ML-r2SCAN meta-GGA gives RhSnSbO6 (space group P4_2nm, No. 102) a static dielectric constant of 11.2.
ML-r2SCANh gives MgZnGe2P4 (space group I-4, No. 82) a static dielectric constant of 10.8.
ML-r2SCAN and r2SCAN+rVV10 predicts that alpha-NaFeO2-type KBiSe2 has a static dielectric constant of 37.3.
ML-r2SCAN+U and HSE06 gives MnO2 (space group P42/m) a static dielectric constant of 10.9.
ML-r2SCAN meta-GGA gives ZnGa2GeAsP3 (space group P2_12_12_1, No. 19) a static dielectric constant of 12.3.
ML-r2SCAN and r2SCAN+rVV10 predicts that Na3GaGe5P6 (space group P6_3mc, No. 186) has a static dielectric constant of 12.6.
ML-r2SCAN+U, with HSE06's ε∞ gives Ag4Ni3Sn(PO4)4 (space group Pm, No. 6) a static dielectric constant of 10.6.
ML-r2SCAN and HSE06 gives Ac3Eu3MoO12 (space group R-3, No. 148) a static dielectric constant of 28.0.
ML-r2SCAN+U and HSE06 gives potassium nickel phosphate (KNiPO4) (space group Pnma, No. 62) a static dielectric constant of 7.0.
ML-r2SCAN meta-GGA predicts that Y3Ga5HfO14 (space group P3) has a static dielectric constant of 28.2.
ML-r2SCAN+U and HSE06 gives ZrMn8Pb7O28 (space group P1, No. 1) a static dielectric constant of 32.4.
ML-r2SCAN+rVV10 and PBEsol+U gives K8Rb4PoTe2Se3 (space group P4/mmm, No. 123) a static dielectric constant of 8.0.